# Machine-learning estimates for possibly hypothetical materials (not first-principles results)

When Cu2Zn2Ga (P-3m1) is calculated with ML-r2SCAN, quasi-harmonic to first order, the α_V/3 at room temperature (r2SCAN) is 18 ×10⁻⁶ K⁻¹.
We ran ML-HSE06 on SrMg2V2O8 (P1) and found that its optical permittivity ε_opt is 3.3.
We ran ML-r²SCAN on crystalline Zr3MoC4 on amorphous SiO2 (remark: a learned potential made the glass; this method failed a lab check) and found that its effective work function (EWF) is 3.9 eV.
When SnNa2F6 (P4_2/mnm) is calculated with ML-HSE06, the optical permittivity ε_opt is 1.9.
We ran ML-r²SCAN on the Pt6CoCr (111) surface (Fm-3m) and found that its E_surf is 1.8 J m-2.
When P21/m HfSe3(101) on Pmmn Cu3Al(001) is calculated with ML-r2SCAN+rVV10 (remark: this method failed a lab check), the work of separation is 1.2 J m-2.
We ran an ML model of the study of a defect (r2SCAN, against HSE06's band edges) on the point defect Co_Ga in GaMg2SbN4 (Pmn2_1) (remark: further charges may be stable) and found that its formation energy of the defect with the Fermi level at mid-gap, under growth conditions that favour it is 1.6 eV.
We ran ML-r2SCAN with HSE06 band edges on the Ti2Cu3/GaN(000-1) interface (remark: this method failed a lab check) and found that its n-type barrier height is 0.6 eV.
We ran ML-r²SCAN on the Y3Si2N (111) surface (P4/mbm) and found that its work function is 3.2 eV.
When amorphous MgO-doped SiO2 (17 mol% MgO) is calculated with an ML model of a learned potential, the volumetric mass density is 2.3 g/cm³.
We ran ML-r²SCAN on Li2SiO3 (P2_12_12_1) (remark: without LO-TO splitting) and found that its highest-frequency Γ mode without LO–TO splitting is 1068 cm^-1.
When AgIrBa2C (P1) is calculated with ML-r²SCAN, the intraband plasma frequency is 3.2 eV.